A fitted model's guesses for possibly hypothetical materials (not first-principles results):

Calculations on orthorhombic CaMnTiN3 (131) (Cmcm) with ML-DFT-r2SCAN yield a specific surface energy of 1.22 J/m2. Calculations on amorphous Mn0.7N0.06H0.24 (mass density 2.412 g cm⁻³) with ML-r2SCAN+rVV10 (remark: a learned potential made the glass) yield a formation energy per atom (E_form) of 0.14 eV per atom. With ML-DFT-r2SCAN, we obtain for triclinic Pd7In2Ga2 (P-1) a bulk modulus B of 144 GPa. Calculations on amorphous Ge0.05Si0.24Se0.41S0.3 with ML-r2SCAN+D3 (remark: a learned potential made the glass) yield an estimated energy gap excluding band tails of 2.34 eV.